| Compound | Symmetry | Method | Remark | Result |
|---|---|---|---|---|
| CuZn(110) on LaOBr(001) (matlockite structure) | - | ML-r2SCAN+rVV10 | this method failed a lab check | work of adhesion W$_{ad}$ (at most 2γ_metal) 0.29 J m⁻² |
| Ca$_{2}$PtZn$_{5}$ | Cmcm | ML-r²SCAN | - | bulk resistivity × electron mean free path 17 ×10⁻¹⁶ Ω m² |
| Rb$_{3}$Sr$_{2}$CaReO$_{8}$ | P$\bar{1}$ | ML-r²SCAN | - | optical polarizability 27 Å³ per formula unit |
| Ag$_{7}$S$_{10}$ | Pmmm | ML-r2SCAN+rVV10 | - | average interband contribution to Im(ε) in the 800–2500 nm range 11 |
| BaLa2Mg2Ni4 | C2/m | ML-r²SCAN | - | v$_{l}$ 3.5 km s⁻¹ |
| BaRhZn | P$\bar{6}$2m | ML-r²SCAN | - | v$_{l}$ 3.3 km s⁻¹ |
| Sc2Ag14Sn2Bi2Rh | P4mm | ML-r2SCAN+rVV10 | - | ρ$_{0λ}$ along the best axis 17 ×10⁻¹⁶ Ω m² |
| amorphous Zr79Ni21 oxide | - | ML-r2SCAN with HSE06's shift | a learned potential made the glass; this method failed a lab check | refractive index at 633 nm 2.17 |